InxAl1−xN (x = 0.0625)/InxAl1−xN (x = 0.3125) heterojunction grown on Al0.25Ga0.75N(0001)
functional: ML-HSE06 with spin–orbit coupling
remark: this method failed a lab check
barrier height for electrons going from In0.0625Al0.9375N to In0.3125Al0.6875N: -1.23 eV

β-Al0.5In0.25Ga1.25O3/β-AlxIn1−xGaO3 (x = 0.5) heterojunction grown on β-AlGaO3(−201)
functional: an ML model of a dielectric-dependent hybrid with spin–orbit coupling
remark: this method failed a lab check
barrier height for holes going from β-Al0.5In0.25Ga1.25O3 to β-Al0.5In0.5GaO3: -0.27 eV

copper rhodium arsenide Cu3RhAs4 in P-3m1
functional: ML-r²SCAN
bulk modulus K: 116 GPa

Al3SbTe2Se in Cm, Te vacancy
functional: ML-HSE06
remark: further charges may be stable
(0/1+) level relative to the valence band maximum: 0.52 eV

CuCo2GaS4 in P-1, (01-2) surface, from the bulk band edges
functional: ML-HSE06
E_vac − E_VBM: 6.21 eV

PdBi2–HfS2 monolayer interface
functional: ML-r2SCAN+rVV10 with HSE06 band edges
remark: this method failed a lab check
Ec − EF at the interface: 0.24 eV

ZnS/AlxGa1−xP (x = 0.3125) heterojunction grown on In0.0625Ga0.9375P(001)
functional: ML-HSE06 with spin–orbit coupling
remark: this method failed a lab check
barrier height for holes going from ZnS to Al0.3125Ga0.6875P: -0.90 eV

Ta2Al3Ge3 in R-3m, (0001) surface
functional: ML-r²SCAN
E_ads of NH3 (r2SCAN): -1.01 eV

a-S55Se39Sb6
functional: ML-r2SCAN with HSE06's shift
remark: a learned potential made the glass; this method failed a lab check
estimated E_Tauc: 1.75 eV

Cu3Au (111)–ZrS3 monolayer interface
functional: ML-r2SCAN+rVV10
unrelaxed work of adhesion: 1.08 J/m^2

silver ruthenium fluoride Ag3RuF7 in C2
functional: ML-PBEsol+U
remark: without LO-TO splitting
ω_max(Γ): 577 cm-1

rubidium calcium protactinium oxide Rb3Ca2PaO6 in C2/m
functional: ML-r²SCAN
hole mass: 4.1 mₑ